Machine-learning estimates for materials that may not exist (not simulated directly)

* Ho3InS6 in Cmc21, no. 36, (021) surface: ML-r2SCAN+rVV10 surface energy per unit area 0.77 J/m²
* Al4Si5CO18 in Pm, no. 6: ML-HSE06 hybrid DFT estimated band gap Eg 6.66 eV
* Y3Ga6CuGe8 in Pmc21, no. 26: ML-r2SCAN meta-GGA αV/3 at 300 K 12.6 10⁻⁶/K
* amorphous Ge70Sc30 oxide: ML-r2SCAN meta-GGA (remark: a learned potential made the glass) ΔEf -2.48 eV/atom